Estimated by a model fitted to DFT

wurtzite BeO (space group P63mc), diffusion of interstitial In, singly positive by estimated r²SCAN -> migration barrier 0.94 eV
alpha-Al2O3 (space group R-3c), F on O's site next to interstitial Na by estimated HSE06 -> binding energy (positive if they attract) (Fermi level at mid-gap) -0.39 eV
TiN (space group Fm-3m), As migration by the vacancy mechanism, rock-salt, on Ti's site, paired with a vacancy of Ti by estimated r²SCAN -> migration barrier 3.35 eV
zinc blende InP (space group F-43m), diffusion of interstitial Zr, net charge 0 by ML-r²SCAN -> migration barrier 1.39 eV
cuprite Cu2O (space group Pn-3m), diffusion of interstitial Al, singly positive by surrogate HSE06 -> migration barrier 0.78 eV
monoclinic HfO2 (space group P21/c), Nb on Hf's site next to interstitial Fe by ML-estimated HSE06 -> binding energy (positive if they attract) (between neutral defects) 0.33 eV
monoclinic ZrO2 (space group P21/c), Ba on Zr's site next to interstitial C by ML-estimated HSE06 -> binding energy (positive if they attract) (Fermi level at mid-gap) 2.35 eV
β-Ga2O3 (space group C2/m), diffusion of interstitial He, doubly positive by ML-r²SCAN -> migration barrier 0.87 eV
diamond cubic Si, Cl-Pt pair (Cl_Si–Pt_Si) by surrogate HSE06 -> binding energy (positive if they attract) (Cl_Si(+2) + Pt_Si(0) → Cl_Si–Pt_Si(+2)) 1.83 eV
LaAlO3 (space group R-3c), Pt migration by the interstitial mechanism, rhombohedral, charge 0 by ML-predicted r²SCAN -> migration barrier 1.41 eV
tetragonal SrTiO3 (space group I4/mcm), F-Si pair (F_O–Si_Sr) by estimated HSE06 -> binding energy (positive if they attract) (between neutral defects) 0.11 eV
rock salt MgO (space group Fm-3m), V_O-mediated P_O diffusion, singly negative by ML-predicted r²SCAN -> migration barrier 4.94 eV
4H-SiC, substitutional Ca on the Si site paired with substitutional vanadium on the Si site by estimated HSE06 (remark: shallow levels aren't counted) -> transition level below conduction band (+1/0) 2.56 eV
InGaZnO4 (space group P2/m), In self-interstitial paired with a vanadium interstitial defect, an ordered alloy by surrogate HSE06 -> binding energy (positive if they attract) (between neutral defects) 0.96 eV
fluorite-type NiSi2 (space group Fm-3m), V_Si-mediated Mg_Si diffusion by ML-predicted r²SCAN -> migration barrier 1.83 eV
zinc-blende CdTe (space group F-43m), Cu on Cd's site next to P on Te's site by ML-predicted HSE06 (remark: shallow levels aren't counted) -> transition level above valence band (0/-1) 0.47 eV